Surrogate-model predictions for materials that may not exist (not first-principles results).

## AuTa48Ge15 (110) surface (space group P1)
ML-RPBE results
ΔE_ads(CO) at the RPBE level: -2.30 eV

## Eu3Ge2O5 (space group Immm), (110) surface
ML-RPBE results
ΔE_ads(CO) at the RPBE level: -0.47 eV

## Ge5Te3 (11-20) surface (space group R-3m)
an ML model of the study of adsorption in HSE06 (starting from r2SCAN's structures) results
HSE06 ΔE_ads(S): -0.20 eV

## MgSc3Pt4Te4 (space group P-43m), (110) surface
ML-RPBE results
ΔE_ads(COOH) at the RPBE level: -1.14 eV

## Ta11W (space group Cmmm), (221) surface
an ML model of the study of adsorption in HSE06+D4 (starting from r2SCAN's structures) results
adsorption energy E_ads of CO calculated using HSE06 with the D4 dispersion correction: -3.21 eV

## FeCdO3 (120) surface (space group Pnma)
ML-RPBE results
ΔE_ads(OH) at the RPBE level: 1.07 eV

## Te4In2Cr3HfTi2Se16 (20-3) surface (space group C2)
ML-r2SCAN results
r²SCAN adsorption energy of H: -0.25 eV

## RuCo3Sb8 (100) surface (space group P2/m)
an ML model of the study of adsorption in HSE06+D4 (starting from r2SCAN's structures) results
adsorption energy E_ads of OH calculated using HSE06 with the D4 dispersion correction: 0.11 eV